# Values estimated by a neural network for possibly hypothetical materials (not calculations)

Crystal  Symmetry  Theory  Magnetic moment per atom [μB/atom]
Al53As  R32  ML-r2SCAN  0.000
Ba2ScBrO6  R-3  ML-r2SCAN  0.000